amorphous Si51Al27Ta14Y8 oxynitride with 24% N by ML-r2SCAN (remark: a learned potential made the glass) → formation energy -2.5 eV/atom
melt-quenched amorphous Ge₀.₂₂Se₀.₇₈ by ML-r²SCAN+D3 (remark: a learned potential made the glass) → formation energy -0.1 eV/atom